These calculated values have been blurred a little, so none is exact.

[approximate HSE] The segregation energy E_seg from the AlAs interior for tellurium substituted for arsenic at the interface of AlAs grown on GaAs(001) (at a coverage of 1.56 × 10¹⁴ atoms cm⁻²) is 0.02 eV.
The table lists the approximate HSE segregation energy E_seg from the Si0.75Ge0.25 interior for the Si/Si0.75Ge0.25(001) heterostructure with Sb replacing an interfacial Ge or Si atom (at a coverage of 1.66 × 10¹⁴ atoms cm⁻²) (remark: the alloy is an ordered stand-in) as about 0.0 eV.
Approximate HSE predicts the energy of segregation from the silicon interior to the interface for the Si/Si0.75Ge0.25(001) heterostructure with Bi replacing an interfacial Ge or Si atom (at a coverage of 1.66 × 10¹⁴ atoms cm⁻²) (remark: the alloy is an ordered stand-in) to be -0.03 eV.
The value we adopt for the approximate r²SCAN segregation energy E_seg from the In0.5Ga0.5As interior of Fe in place of Al, Ga or In at the interface of In0.5Al0.5As on In0.5Ga0.5As(001) (1.44×10¹⁴ per cm²) is about 0.0 eV.
The entry for interstitial Na at the Si0.5Ge0.5/Si(001) interface (at a coverage of 1.69 × 10¹⁴ atoms cm⁻²) (remark: the alloy is an ordered stand-in) records the approximate r²SCAN energy of segregation from the silicon interior to the interface as about -0.1 eV.
Checked the approximate HSE segregation energy E_seg from the InP interior for Sn in place of Ga or In at the interface of In0.5Ga0.5As on InP(001) (1.43×10¹⁴ per cm²) and got -0.18 eV.
The segregation energy E_seg from the In0.5Al0.5As interior for Se in place of As at the interface of In0.5Al0.5As on In0.5Ga0.5As(001) (1.44×10¹⁴ per cm²), according to approximate r²SCAN, is -0.17 eV.
For the GaAs/Ge(001) heterojunction with Bi replacing an interfacial Ge atom (at a coverage of 1.55 × 10¹⁴ atoms cm⁻²), the energy of segregation from the germanium interior to the interface expected from approximate HSE is -0.06 eV.
Entry for a substitutional In impurity (Ge or Si site) at the Ge-on-Si(001) interface (at a coverage of 1.69 × 10¹⁴ atoms cm⁻²): approximate r²SCAN energy of segregation from the germanium interior to the interface = 0.04 eV.
Approximate r²SCAN | interstitial H at the Si0.5Ge0.5/Si(110) interface (at a coverage of 1.19 × 10¹⁴ atoms cm⁻²) (remark: the alloy is an ordered stand-in) | energy of segregation from the silicon interior to the interface | 0.03 eV
The approximate HSE functional places the segregation energy E_seg from the Al0.25Ga0.75As interior for Cd in place of Al or Ga at the interface of Al0.25Ga0.75As on GaAs(001) (1.56×10¹⁴ per cm²) at about 0.0 eV.
For the segregation energy E_seg from the InP interior for scandium substituted for aluminum or indium at the interface between In0.5Al0.5As and the InP(001) substrate (at a coverage of 1.43 × 10¹⁴ atoms cm⁻²), the approximate r²SCAN value is 0.04 eV.
Within the approximate r²SCAN approximation, the segregation energy E_seg from the In0.5Al0.5As interior for germanium incorporated on aluminum, gallium or indium sites at the interface between In0.5Al0.5As and the In0.5Ga0.5As(001) substrate (at a coverage of 0.72 × 10¹⁴ atoms cm⁻²) takes the value -0.16 eV.
